# A fitted model's guesses

ML-DFT-r2SCAN run on Ru₂Nb₆Hf (space group C2/m, monoclinic) finished: elastic constant (C66) = 66.4 GPa
ML-DFT-r2SCAN run on PdRh₉Mo₂ (space group P4/mmm, tetragonal) finished: elastic constant (C66) = 180.4 GPa
ML-DFT-r2SCAN run on InFeZrSc (space group Pmmn, orthorhombic) finished: elastic constant (C66) = 52.4 GPa
ML-r²SCAN+U and HSE06 run on YGd₃O₆ (space group Cmc2₁, orthorhombic) finished: elastic constant (C66) = 43.8 GPa